Surrogate-model predictions

According to ML-r²SCAN, Hf hopping between interstitial positions in diamond-cubic Ge (Fd-3m) (charge state 0) has a migration barrier of 1.76 eV. According to ML-estimated r²SCAN, S hopping between interstitial positions in bixbyite Sc2O3 (Ia-3) (charge state +2) has a migration barrier of 1.71 eV. According to ML-predicted HSE, S hopping between interstitial positions in rutile GeO2 (P42/mnm) (charge state +2) has a migration barrier of 1.6 eV. According to ML-estimated HSE, Au hopping between interstitial positions in tetragonal ZrO2 (P42/nmc) (charge state +3) has a migration barrier of 2.35 eV.